Learned estimates of DFT results for real and hypothetical materials:

[ML-r2SCAN] Al1 Cu2 Mg1 [Fm-3m, no. 225]: predicted electronic band gap = 0.0 eV
[ML-r2SCAN] Sr8Zn2GaFe2Pt [R-3m]: predicted electronic band gap = 0.0 eV
[ML-r2SCAN] Gd1 Hf1 K1 O4 [Pbcm, no. 57]: predicted electronic band gap = 4.3 eV
[ML-r2SCAN] Ti4GeBi2 [I4/mcm]: predicted electronic band gap = 0.0 eV
[ML-r2SCAN] B2 Nb1 O6 Sr1 [P-1, no. 2]: predicted electronic band gap = 0.6 eV
[ML-r2SCAN+rVV10] Ag1 H6 I1 Mn2 Se1 [P2_1, no. 4]: predicted electronic band gap = 2.3 eV
[ML-r2SCAN] HoCoSn [Pnma] (remark: 4f levels left out): predicted electronic band gap = 0.0 eV
[ML-r2SCAN+rVV10] lanthanum sulfide chloride [P2_1/c, no. 14]: predicted electronic band gap = 3.1 eV